Surrogate-model predictions

With ML-predicted r2SCAN, we obtain for mobile interstitial Fe in charge state +1 in Sc2O3 (space group Ia-3) (bixbyite) a rate-limiting migration barrier of 0.99 eV.
Calculations on interstitial Au atoms carrying total charge +3 in hexagonal La2O3 with ML-HSE06 yield a migration barrier of 1.54 eV.
Calculations on Fe on the Zn site paired with a Zn vacancy, q = -3 in ZnTe (space group F-43m) (zinc-blende) with surrogate r2SCAN yield a migration barrier of 1.31 eV.
Calculations on vacancy-mediated Zr_B (V_B partner) in the 0 charge state in BAs (zinc-blende) with ML-estimated HSE06 yield a kinetic barrier to long-range diffusion of 4.25 eV.
With estimated r2SCAN, we obtain for interstitial S diffusion in MgO (space group Fm-3m) (rock-salt, charge -2) a migration enthalpy of 1.6 eV.
Calculations on vanadium interstitial migration in cubic InP (space group F4̄3m) (zinc-blende, charge state +1) with ML-HSE06 yield a migration barrier of 1.06 eV.
Calculations on interstitial Cu, q = +2 in C (diamond-cubic) with surrogate r2SCAN yield a migration barrier of 0.73 eV.
With estimated r2SCAN, we obtain for F migration by the vacancy mechanism in ZnS (space group F-43m) (zinc-blende, on S's site, paired with a vacancy of S, charge +1) an activation energy for migration of 2.49 eV.